Approximate values from a learned model for known or invented materials (not first-principles results).

compound	space group	functional	width of the widest forbidden frequency range between phonon bands [1/cm]
Al1 As2 Cs3	C2/c, No. 15	ML-r2SCAN+rVV10	123
Lu3GdO6	R-3	ML-r2SCAN	34
Ag1 As3 O8	C2/m, No. 12	ML-r2SCAN+rVV10	93
Pt8 Ru1	I4/mmm, No. 139	ML-r2SCAN	0
ZrTa2Si	P4/nmm	ML-r2SCAN	65
NiGe2Rh	Pnma	ML-r2SCAN	0
C1 N2 O2 Tm2	P3̄m1, No. 164	ML-r2SCAN	729
Au3 Rb1 Se2	P3̄m1, No. 164	ML-r2SCAN+rVV10	65
Hf2GaCo	P63/mmc	ML-r2SCAN	9
Al1 As3 Fe1 Hf1 O12	R3c, No. 161	ML-r2SCAN+U	183
Mo6AuSe4O4	R-3	ML-r2SCAN	83
LiCuSn2Se4S4	P321	ML-r2SCAN+rVV10	33
As3 Ge4 O3 S7	P2₁3, No. 198	ML-r2SCAN+rVV10	197
O1 Pd1 Sn3	I4mm, No. 107	ML-r2SCAN	59
Zr9SnO20	C2/m	ML-r2SCAN	0
Mn2VPd	Fm-3m	ML-r2SCAN	4
B1 Ca1 N3 Ra2	P4/mmm, No. 123	ML-r2SCAN	644
La3 S2	R3̄m, No. 166	ML-r2SCAN	69
Cs2Rb2GeO4	P-1	ML-r2SCAN	210
Gd2 O6 Te1	P2₁2₁2₁, No. 19	ML-r2SCAN	36
Al18 Ta3 Ti2	P4/mmm, No. 123	ML-r2SCAN	2
Bi2 Sr1	Cmcm, No. 63	ML-r2SCAN+rVV10	4
Co1 H1 Mn2 O6	Pmn2₁, No. 31	ML-r2SCAN	1846
Bi1 I4	I4₁/amd, No. 141	ML-r2SCAN+rVV10	19